## In3S4 [P-43m], neutral S vacancy, S-rich
ML-r²SCAN results
change in net magnetisation: -0.01 μB

## KHC4O4Cl2 [P1]
ML-r2SCAN + SOC results
energy separation of the spin-split valence bands: 0.09 meV

## monoclinic TlGa9Sb3Au3S11 [Cm], T = 300 K
ML-r2SCAN+rVV10 results
median free path ℓ of the phonons that carry heat: 6.2 nm

## triclinic AgRb3In4Te8 [P1]
ML-r2SCAN+rVV10 results
cell volume per atom: 38.1 Å³ per atom

## triclinic C24H26N4O14 [P-1]
ML-r2SCAN + SOC results
valence-band linear Rashba/Dresselhaus spin-splitting coefficient: 0.0000 eV Å

## tetragonal Na2Ca3Mg48Si26 [P4_32_12]
ML-r2SCAN+rVV10 results
density ρ: 2.16 g/cm3

## Rh2PtAl [P4/mmm]
ML-r²SCAN results
intensity reflection coefficient at 650 nm: 64.4 %

## orthorhombic Al3AsSe3 [Pmn2_1]
ML-r²SCAN results
R (below Eg): 0.178